{"compound": "Sr4As2S", "space_group": "I-42d", "method": "ML-r2SCAN+rVV10 and r2SCAN", "hole polaron effective mass [mₑ]": 0.94}
{"compound": "O4PbTi", "space_group": "Cmmm", "method": "ML-r²SCAN", "hole polaron effective mass [mₑ]": 2.80}
{"compound": "Zn2Ru3O8", "space_group": "C2/m", "method": "ML-r²SCAN", "hole polaron effective mass [mₑ]": 3.7}
{"compound": "S3ScTl3", "space_group": "P3m1", "method": "ML-r²SCAN", "hole polaron effective mass [mₑ]": 0.67}
{"compound": "monazite-type yttrium phosphate", "method": "ML-r2SCAN+rVV10 and r2SCAN", "hole polaron effective mass [mₑ]": 12.3}
{"compound": "O11Ta2Ti3", "space_group": "P2_1/c", "method": "ML-r²SCAN", "hole polaron effective mass [mₑ]": 6.8}
{"compound": "Gd6N2Po3Te3", "space_group": "P1", "method": "ML-r2SCAN+rVV10 and r2SCAN", "hole polaron effective mass [mₑ]": 0.58}
{"compound": "BaOSeSr", "space_group": "P2", "method": "ML-r2SCAN+rVV10 and r2SCAN", "hole polaron effective mass [mₑ]": 2.98}